Furthermore, Ga$_{3}$IrSb$_{3}$ exhibits an ML-estimated direct band gap of 0.83 eV.